Estimates from a network trained on simulations for materials that may not exist

## V5Cr4 in I4/mmm
ML-r²SCAN results
maximum local spin magnetic moment μ_spin within a sphere: 1.7 μ_B

## FeRu6Ge5 in Cmmm
ML-r²SCAN results
maximum local spin magnetic moment μ_spin within a sphere: 3.4 μ_B

## Sc2Mo3GeB2 in Amm2
ML-r²SCAN results
maximum local spin magnetic moment μ_spin within a sphere: 0.3 μ_B

## CoNi5Se in P21/m
ML-r²SCAN results
maximum local spin magnetic moment μ_spin within a sphere: 2.2 μ_B

## Be14Fe2NiGeO19 in Pmmm
ML-r²SCAN+U results
maximum local spin magnetic moment μ_spin within a sphere: 3.4 μ_B

## GdMoO4 in C2/c
ML-r²SCAN+U results
maximum local spin magnetic moment μ_spin within a sphere: 6.9 μ_B

## CuMo2Te6 in C2/m
ML-r²SCAN+rVV10 results
maximum local spin magnetic moment μ_spin within a sphere: 0.6 μ_B

## Ni4CuZn2 in Immm
ML-r²SCAN results
maximum local spin magnetic moment μ_spin within a sphere: 0.5 μ_B

## Zr21Si3Sn32Os3Pt21 in P-31m
ML-r²SCAN results
maximum local spin magnetic moment μ_spin within a sphere: 0.4 μ_B

## HfMn6Zn2Cr3 in P3m1
ML-r²SCAN results
maximum local spin magnetic moment μ_spin within a sphere: 3.5 μ_B

## CrTa2Te4 in C2/m
ML-r²SCAN results
maximum local spin magnetic moment μ_spin within a sphere: 3.5 μ_B

## Ba4LaNdFeCu5O14 in Cmmm
ML-r²SCAN+U results
remark: 4f moments left out
maximum local spin magnetic moment μ_spin within a sphere: 3.0 μ_B